# Predictions of a model fitted to DFT for materials that may not exist (not first-principles results)

GeSe(001) (Pnma) with a Cs<sub>2</sub>PbCl<sub>6</sub>(111) (Fm-3m) overlayer / ML-r²SCAN+rVV10 with HSE06 band edges / valence offset (film less substrate): -2.11 eV
ZnAl<sub>2</sub>O<sub>4</sub>(100) (Fd-3m) with a LaBr<sub>3</sub>(10-11) (P6<sub>3</sub>/m) overlayer / ML-r²SCAN+rVV10 with HSE06 band edges / valence offset (film less substrate): 1.42 eV